crystal; space group; method; remark; result
monoclinic Ca2CoNbO6; P21/c, #14; ML-r²SCAN+U; -; spacing between the uppermost valence band and the next one of like spin 0.000 eV
rhombohedral BaLuO2; R-3m, #166; ML-r²SCAN; probably metallic, and in good metals electrons carry most of the heat; minimum lattice thermal conductivity κ_min 0.89 W m-1 K-1
NiP3; Im-3; ML-r²SCAN; -; R(550 nm) 48.6 %
rhombohedral YNiGe2Pd3; R-3m, #166; ML-r²SCAN; -; N(EF) 0.505 per eV per atom
K3W2NpN6; P1; ML-r²SCAN shifted to the HSE06 gap + spin-orbit coupling; -; ideal solar conversion efficiency of a 0.5 micron thick PV cell without phonon-assisted absorption 27.0 %
rhombohedral Sc6UO12; R-3, #148; ML-r²SCAN + spin-orbit coupling; -; spin-splitting strength α in the conduction band 0.0000 eV Å
hexagonal BaCa2Ga6; P6/mmm, #191; ML-r²SCAN; -; shear wave velocity 2.74 km/s
InGaAs (In content 56.25%)/InP heterojunction, strained to GaAs (110); -; ML-HSE06 + spin-orbit coupling; -; estimated band gap Eg of the second layer 1.39 eV
monoclinic GaIn2N3; Cc, #9; ML-GW (G₀W₀@r²SCAN); -; estimated smallest direct band-gap energy Eg,dir 1.11 eV
orthorhombic Sr5Hf3F22; P21212, #18; ML-r²SCAN; -; r²SCAN bandgap excluding SOC 7.30 eV
hexagonal TiNi3; P63/mmc, #194; ML-r²SCAN; -; F_vib including zero-point energy at 1000 K -315 meV atom⁻¹
Co14Au; P42/mnm; ML-r²SCAN; -; plasmonic quality factor −ε1/ε2 at 633 nm 0.50